Estimates from a network trained on simulations for materials that may not exist.

## berlinite-structured aluminum phosphate (10−12) with an osmium (0001) overlayer
ML-r²SCAN+rVV10 results
remark: this method failed a lab check
wetting angle: 136 deg

## rhombohedral trifluoride-structured aluminum fluoride (11−20) with a gold (001) overlayer
ML-r²SCAN+rVV10 results
remark: this method failed a lab check
wetting angle: 145 deg

## wolframite-structured magnesium tungstate (010) with a thallium (0001) overlayer
ML-r²SCAN+rVV10 results
remark: this method failed a lab check
wetting angle: 99 deg

## rock salt-structured zirconium nitride (001) with a zirconium (0001) overlayer
ML-r²SCAN+rVV10 results
remark: this method failed a lab check
wetting angle: 58 deg

## W(110) on YPO4(100) (zircon structure)
ML-r²SCAN+rVV10 results
remark: this method failed a lab check
wetting angle: 137 deg

## Hf-ended orthorhombic perovskite-structured strontium hafnate (101) with a lithium (110) overlayer
ML-r²SCAN+rVV10 results
remark: this method failed a lab check
wetting angle: 0 deg

## rock salt-structured magnesium oxide (110) with an AgMg (110) overlayer
ML-r²SCAN+rVV10 results
remark: this method failed a lab check
wetting angle: 55 deg

## W(110) on OsO2(110) (rutile structure)
ML-r²SCAN+rVV10 results
remark: this method failed a lab check
wetting angle: 91 deg

## zircon-structured zirconium silicate (100) with a tin (100) overlayer
ML-r²SCAN+rVV10 results
remark: this method failed a lab check
wetting angle: 94 deg

## Ru(0001) on KTaO3(110) (cubic perovskite structure)
ML-r²SCAN+rVV10 results
remark: this method failed a lab check
wetting angle: 129 deg

## FeSi-structured rhodium silicide (001) with a palladium (001) overlayer
ML-r²SCAN+rVV10 results
remark: this method failed a lab check
wetting angle: 34 deg

## zirconia (111) (baddeleyite type) with a lanthanum (001) overlayer
ML-r²SCAN+rVV10 results
remark: this method failed a lab check
wetting angle: 29 deg

## Mg(0001) on Sr-ended SrMoO3(001) (cubic perovskite structure)
ML-r²SCAN+rVV10 results
remark: this method failed a lab check
wetting angle: 74 deg

## AgMg(110) on SiO2(0001) (quartz structure)
ML-r²SCAN+rVV10 results
remark: this method failed a lab check
wetting angle: 142 deg

## FeB-structured zirconium monosilicide (210) with a platinum (111) overlayer
ML-r²SCAN+rVV10 results
remark: this method failed a lab check
wetting angle: 0 deg

## Mo-ended cubic perovskite-structured strontium molybdate(IV) (001) with a calcium (111) overlayer
ML-r²SCAN+rVV10 results
remark: this method failed a lab check
wetting angle: 0 deg